To the reader: each result here is what a machine-learned model estimates the named functional would give, not a calculation or measurement. Some random noise has been added.

Note that the ML-HSE06 pair binding energy (neutral charge states, negative if unbound) for an interstitial Fe atom immediately neighbouring Se at a site normally held by O in rock-salt MgO is 1.3 eV.
For the Y_In substitutional defect with the In vacancy as its nearest neighbour in bixbyite In2O3, the ML-HSE06 neutral-pair binding energy is about -0.7 eV.
The ML-r2SCAN functional places the relaxed film-substrate work of separation for the Au(001)/Y2SiO5(-111) (X2 oxyorthosilicate structure) interface after the addition of a sheet density of 1.3e15 Cr atoms per cm² (remark: not checked against measurements) at 1.1 J/m².
Question: For the S-on-Si substitution where amorphous Si0.7Ge0.3O2 meets Si(001) (remark: an idealized interface; a learned potential made the glass), what is the dopant segregation energy (best interface site relative to the semiconductor interior, negative if the interface is preferred) in ML-r2SCAN? Answer: -2.5 eV.
For one F atom in an interstitial position and an interstitial Mo atom on neighbouring sites in Ge (Fd-3m) (remark: all defects neutral), the defect-defect binding energy at the ML-HSE06 level of theory is 0.9 eV.
When interstitial Nb next to interstitial Pd in Si (Fd-3m) is treated with ML-HSE06, the pair binding strength (energy by which the neutral pair lies below its separate neutral constituents) is 1.2 eV.
ML-HSE06 puts the pair binding energy (neutral charge states, negative if unbound) for one Pd atom in place of a host Ti atom next to an extra Pt atom between lattice sites in anatase TiO2 at about 3.6 eV.
The table lists the ML-HSE06 association energy (energy released on pairing, with all species neutral) for Cr on the Si sublattice immediately neighbouring Cl substituting for Si in Si as 2.40 eV.
For a layer of Co(0001) on a substrate of quartz-type SiO2(0001) with B impurities at 1.1e15 cm⁻² sandwiched between them (remark: this method failed a lab check: a work of adhesion's change between two substrates), the ML-r2SCAN+rVV10 relaxed separation work (lower of the values for leaving the impurity on the film or on the substrate) is about 0.5 J/m².
[ML-HSE06] The pair binding energy for one Br atom in place of a host N atom paired with a single Hf atom replacing B at nearest-neighbour distance in cubic BN (remark: all defects neutral) is about -0.09 eV.
